Calculated results with some random noise added

[approximate r2SCAN meta-GGA] BAs (boron arsenide) in F-43m, #216, Cr hopping between interstitial positions, zinc-blende, singly positive, unpaired electrons: 5: E_mig for 3D diffusion = 1.26 eV
[approximate HSE06 hybrid DFT] SnO2 (stannic oxide) in P4_2/mnm, #136, vacancy-mediated F diffusion on the O sublattice, rutile, triply positive (remark: The guest and the vacancy have formal charges of one sign, so they may repel, and be kept together only by the definition): E_mig for 3D diffusion = 1.5 eV
[approximate r2SCAN meta-GGA] Al2O3 (aluminum oxide) in C2/m, #12, Ta hopping between interstitial positions, θ-phase, doubly positive, unpaired electrons: 1: Em along [0 0 1] = 2.06 eV
[approximate HSE06 hybrid DFT] CdTe (cadmium telluride) in F-43m, #216, vacancy-mediated Be diffusion on the Cd sublattice, zinc-blende, doubly negative (remark: The lowest form's or the saddle's largest moves, in the smaller cell and then in HSE06, add up to over 0.8 Å, so HSE06's value is less sure): E_mig for 3D diffusion = 1.66 eV
[approximate r2SCAN meta-GGA] CaF2 in Fm-3m, Ti migration by the interstitial mechanism, fluorite-type, charge +2, unpaired electrons: 2: E_mig for 3D diffusion = 3.44 eV
[approximate r2SCAN meta-GGA] LiTaO3 (lithium tantalate) in R3c, #161, B hopping between interstitial positions, rhombohedral, triply positive: Em along [1 2 -1] = 1.07 eV
[approximate HSE06 hybrid DFT] Y3Al5O12 in Ia-3d, Sb migration by the interstitial mechanism, garnet, charge +5 (remark: In r2SCAN a form with the displaced host atom further from the guest, or the host further rearranged, lies up to 0.6 eV below the lowest compact form): E_mig for 3D diffusion = 2.76 eV
[approximate r2SCAN meta-GGA] HfO2 (hafnia) in Pca2_1, #29, Au hopping between interstitial positions, polar orthorhombic, singly negative (remark: In r2SCAN a form with the displaced host atom further from the guest, or the host further rearranged, lies up to 0.1 eV below the lowest compact form): Em along [0 0 1] = 1.46 eV
[approximate r2SCAN meta-GGA] GeO2 (germania) in P4_2/mnm, #136, Al hopping between interstitial positions, rutile, triply positive: Em along [0 0 1] = 0.97 eV
[approximate r2SCAN meta-GGA] SiC (silicon carbide) in F-43m, #216, Hf hopping between interstitial positions, 3C, net charge +4: E_mig for 3D diffusion = 2.48 eV